# Properties predicted by machine learning (not calculations)

## CsCdThPSe₂ (space group Cmc2₁, no. 36)
ML-r²SCAN+rVV10 results
me*: 0.73 m_0

## C₁₂H₁₄N₆Ni (space group P1̄, no. 2)
ML-r²SCAN+rVV10 results
me*: 5.4 m_0